amorphous Ge₅₃As₁₂Te₃₅ (at.%) by ML-r2SCAN with HSE06's shift (remark: a learned potential made the glass; this method failed a lab check) → estimated optical band gap E_g from the Tauc plot 0.34 eV
amorphous As₁₄Sb₂₇S₅₉ (at.%) by ML-r2SCAN with HSE06's shift (remark: a learned potential made the glass; this method failed a lab check) → estimated optical band gap E_g from the Tauc plot 1.86 eV
amorphous Al₂O₃–ZrO₂–Ta₂O₅–Nb₂O₅ (25 mol% Al₂O₃, 38.7 mol% ZrO₂, 18.5 mol% Ta₂O₅, 17.7 mol% Nb₂O₅) by ML-r2SCAN with HSE06's shift (remark: a learned potential made the glass; this method failed a lab check) → estimated optical band gap E_g from the Tauc plot 4.49 eV
amorphous Si₀.₃₈Al₀.₃₇Hf₀.₂₅O₁.₃₇N₀.₃ by ML-r2SCAN with HSE06's shift (remark: a learned potential made the glass; this method failed a lab check) → estimated optical band gap E_g from the Tauc plot 4.84 eV
amorphous Hf9As43Te48 by ML-r2SCAN with HSE06's shift (remark: a learned potential made the glass; this method failed a lab check) → estimated optical band gap E_g from the Tauc plot 0.79 eV
amorphous Ta67Fe33 oxide by ML-r2SCAN with HSE06's shift (remark: a learned potential made the glass; this method failed a lab check) → estimated optical band gap E_g from the Tauc plot 4.38 eV
amorphous B₂O₃–CaO–SiO₂–Al₂O₃ (34.2 mol% B₂O₃, 46.6 mol% CaO, 16.4 mol% SiO₂, 2.7 mol% Al₂O₃) by ML-r2SCAN with HSE06's shift (remark: a learned potential made the glass; this method failed a lab check) → estimated optical band gap E_g from the Tauc plot 6.77 eV
amorphous ZrO₂–Ta₂O₅–Al₂O₃ (71.8 mol% ZrO₂, 23.7 mol% Ta₂O₅, 4.5 mol% Al₂O₃) by ML-r2SCAN with HSE06's shift (remark: a learned potential made the glass; this method failed a lab check) → estimated optical band gap E_g from the Tauc plot 4.87 eV
amorphous HfO₂–Al₂O₃–SiO₂ (72.2 mol% HfO₂, 11.1 mol% Al₂O₃, 16.7 mol% SiO₂) by ML-r2SCAN with HSE06's shift (remark: a learned potential made the glass; this method failed a lab check) → estimated optical band gap E_g from the Tauc plot 5.71 eV
amorphous In₂O₃–PbO–K₂O (66.1 mol% In₂O₃, 26.1 mol% PbO, 7.8 mol% K₂O) by ML-r2SCAN with HSE06's shift (remark: a learned potential made the glass; this method failed a lab check) → estimated optical band gap E_g from the Tauc plot 2.10 eV
amorphous Zr53Hf25Si22 oxide by ML-r2SCAN with HSE06's shift (remark: a learned potential made the glass; this method failed a lab check) → estimated optical band gap E_g from the Tauc plot 5.34 eV
amorphous Ta₂O₅–HfO₂ (92.3 mol% Ta₂O₅, 7.7 mol% HfO₂) by ML-r2SCAN with HSE06's shift (remark: a learned potential made the glass; this method failed a lab check) → estimated optical band gap E_g from the Tauc plot 4.66 eV
amorphous Al56Sr44 oxide by ML-r2SCAN with HSE06's shift (remark: a learned potential made the glass; this method failed a lab check) → estimated optical band gap E_g from the Tauc plot 5.00 eV
amorphous Sb60Zn21Se19 by ML-r2SCAN with HSE06's shift (remark: a learned potential made the glass; this method failed a lab check) → estimated optical band gap E_g from the Tauc plot 0.38 eV
amorphous Ta46Ba35Al19 oxide by ML-r2SCAN with HSE06's shift (remark: a learned potential made the glass; this method failed a lab check) → estimated optical band gap E_g from the Tauc plot 5.22 eV
amorphous La₂O₃–TiO₂–SrO–ZrO₂ (30.7 mol% La₂O₃, 27.5 mol% TiO₂, 24.8 mol% SrO, 17 mol% ZrO₂) by ML-r2SCAN with HSE06's shift (remark: a learned potential made the glass; this method failed a lab check) → estimated optical band gap E_g from the Tauc plot 4.74 eV
amorphous Zr42Mo27Nb21Mg10 oxide by ML-r2SCAN with HSE06's shift (remark: a learned potential made the glass; this method failed a lab check) → estimated optical band gap E_g from the Tauc plot 4.09 eV
amorphous Al₀.₅₅Hf₀.₄₅O₀.₇₉N₀.₆₂ by ML-r2SCAN with HSE06's shift (remark: a learned potential made the glass; this method failed a lab check) → estimated optical band gap E_g from the Tauc plot 3.82 eV
amorphous Al₁₀As₇Te₅₂Se₃₁ (at.%) by ML-r2SCAN with HSE06's shift (remark: a learned potential made the glass; this method failed a lab check) → estimated optical band gap E_g from the Tauc plot 0.74 eV
amorphous As₅₅Se₃₅S₁₀ (at.%) by ML-r2SCAN with HSE06's shift (remark: a learned potential made the glass; this method failed a lab check) → estimated optical band gap E_g from the Tauc plot 1.40 eV
amorphous Ga₁₂Ge₃₀Si₁₄Te₄₄ (at.%) by ML-r2SCAN with HSE06's shift (remark: a learned potential made the glass; this method failed a lab check) → estimated optical band gap E_g from the Tauc plot 0.67 eV
amorphous Al₂O₃–HfO₂–ZrO₂ (28.2 mol% Al₂O₃, 43.6 mol% HfO₂, 28.2 mol% ZrO₂) by ML-r2SCAN with HSE06's shift (remark: a learned potential made the glass; this method failed a lab check) → estimated optical band gap E_g from the Tauc plot 5.47 eV
amorphous Hf₀.₅₇Si₀.₄₃O₁.₂₉N₀.₄₈ by ML-r2SCAN with HSE06's shift (remark: a learned potential made the glass; this method failed a lab check) → estimated optical band gap E_g from the Tauc plot 4.22 eV
amorphous Si₀.₆₉Ba₀.₁₄Al₀.₁B₀.₀₇O₀.₇₈N₀.₆₆ by ML-r2SCAN with HSE06's shift (remark: a learned potential made the glass; this method failed a lab check) → estimated optical band gap E_g from the Tauc plot 4.93 eV
amorphous Hf₀.₅₁Sr₀.₃₄Ta₀.₁₅O₀.₉N₀.₅₅ by ML-r2SCAN with HSE06's shift (remark: a learned potential made the glass; this method failed a lab check) → estimated optical band gap E_g from the Tauc plot 3.53 eV
amorphous Ta₃₅Ge₂₉Sb₁₂Te₂₄ (at.%) by ML-r2SCAN with HSE06's shift (remark: a learned potential made the glass; this method failed a lab check) → estimated optical band gap E_g from the Tauc plot 1.59 eV
amorphous Ta₂O₅–TiO₂–GeO₂ (57.5 mol% Ta₂O₅, 28.3 mol% TiO₂, 14.2 mol% GeO₂) by ML-r2SCAN with HSE06's shift (remark: a learned potential made the glass; this method failed a lab check) → estimated optical band gap E_g from the Tauc plot 4.48 eV
amorphous Nb65Ba35 oxide by ML-r2SCAN with HSE06's shift (remark: a learned potential made the glass; this method failed a lab check) → estimated optical band gap E_g from the Tauc plot 4.61 eV
amorphous As₂₆Te₇₄ (at.%) by ML-r2SCAN with HSE06's shift (remark: a learned potential made the glass; this method failed a lab check) → estimated optical band gap E_g from the Tauc plot 0.62 eV
amorphous Ga₂₂Sb₁₅Te₆₃ (at.%) by ML-r2SCAN with HSE06's shift (remark: a learned potential made the glass; this method failed a lab check) → estimated optical band gap E_g from the Tauc plot 0.80 eV
amorphous Si₂₁Sb₃₂Se₄₇ (at.%) by ML-r2SCAN with HSE06's shift (remark: a learned potential made the glass; this method failed a lab check) → estimated optical band gap E_g from the Tauc plot 1.06 eV
amorphous Ga₂₄Ge₂₇Se₄₉ (at.%) by ML-r2SCAN with HSE06's shift (remark: a learned potential made the glass; this method failed a lab check) → estimated optical band gap E_g from the Tauc plot 1.02 eV